formula & symmetry & case & theory & remark & result \\
\hline
Ac3Th3Ge2 & Pm & - & ML-r²SCAN & - & shear modulus 24.0 GPa \\
NbCr$_2$/GaP(100) contact & - & - & ML-r²SCAN & - & interfacial energy γ 0.41 J m-2 \\
Ba$_2$Au$_2$Bi$_3$ & C2/m & - & ML-r²SCAN+rVV10 & - & shear modulus 17.6 GPa \\
La$_3$AlO$_6$ & Cmc2$_1$ & calcium at the lanthanum position (Ca$_\text{La}$), at the allowed chemical potentials that minimize its formation energy & ML-r²SCAN with HSE06 band edges & further charges may be stable & formation energy for E$_F$ in the middle of the band gap -0.21 eV \\
HgBeS2 & Pmc21 & - & ML-HSE & - & ε$_∞$ 6.20 \\
indium fluoride & R$\bar{3}$c & zirconium at the indium position (Zr$_\text{In}$) & ML-HSE & further charges may be stable & (+1/0) level relative to the valence band maximum 6.14 eV \\
Sr$_2$LaGe$_6$ & P6/mmm & - & ML-r²SCAN & - & free-carrier plasma frequency 4.70 eV \\
ScCdAgPPd$_7$ & Pmmm & - & ML-r²SCAN & - & heat of formation -0.55 eV/atom \\
La$_2$NiCu$_2$ & Cmcm & - & ML-r²SCAN & - & electrical resistivity at 300 K 58 μΩ-cm \\
LaZnSn$_6$ & P4/mmm & - & ML-r²SCAN & - & shear modulus 13.2 GPa \\
single-layer PtSe$_2$/VN(100) & - & - & ML-r²SCAN+rVV10 with HSE06 band edges & this method failed a lab check & electron Schottky barrier 0.52 eV \\
a-Ge–Sb–Te–Se (26 at.% Ge, 14 at.% Sb, 48 at.% Te and 12 at.% Se) & - & - & ML-r²SCAN+D3 & a learned potential made the glass & formation energy per atom 0.00 eV/atom \\